Machine-learning estimates

With ML-DFT-r2SCAN, we obtain for monoclinic Pd2Ge in P2_1/m, no. 11 a resistivity ρ at 300 K of 17.8 micro-ohm cm.